Approximate values from a learned model for materials that may not exist.

formula; space group; theory; remark; result
CaYS(BS3); Pnma; ML-DFT (r2SCAN); -; ε(0) 11
monoclinic Ga₂Zn(VO₄)(OH)₃·2H₂O; P2₁/c; ML-hybrid DFT (HSE06); -; predicted E_gap 4.4 eV
cubic InSb(111)A/rhombohedral RbLuO₂(0001); -; ML-r2SCAN+rVV10; this method failed a lab check; work of separation 0.3 J/m^2
Nb₃Ga on top of GaN(0001); -; ML-r2SCAN with HSE06 band edges; this method failed a lab check; n-type SBH 0.7 eV